| Compound | Method | Unrelaxed work of separation W_sep [J m⁻²] |
|---|---|---|
| TiC(100)/1L ZrS2 contact | ML-r²SCAN+rVV10 | 0.63 |
| monolayer PdS2 on Au(100) | ML-r²SCAN+rVV10 | 0.79 |
| Ir(100)/1L α-In2Se3 (tetrahedral In down) contact | ML-r²SCAN+rVV10 | 2.89 |
| TaC(100)/1L SnS contact | ML-r²SCAN+rVV10 | 0.83 |
| Mo(111)/1L WS2 contact | ML-r²SCAN+rVV10 | 1.58 |
| AuIn2(111)/1L WS2 contact | ML-r²SCAN+rVV10 | 0.40 |
| Pt(111)/1L GeSe contact | ML-r²SCAN+rVV10 | 2.17 |
| monolayer h-BN on HfN(100) | ML-r²SCAN+rVV10 | 0.54 |
| ZrC(100)/1L PdS2 contact | ML-r²SCAN+rVV10 | 0.81 |
| Ru(11-20)/1L MoSSe (S side down) contact | ML-r²SCAN+rVV10 | 2.34 |
| Rh(111)/1L WSSe (S side down) contact | ML-r²SCAN+rVV10 | 1.43 |
| Cu3Au(111)/1L WSi2N4 contact | ML-r²SCAN+rVV10 | 0.45 |
| PdBi2/1L WSi2N4 contact | ML-r²SCAN+rVV10 | 0.31 |
| Re(10-10)/1L PbI2 contact | ML-r²SCAN+rVV10 | 0.66 |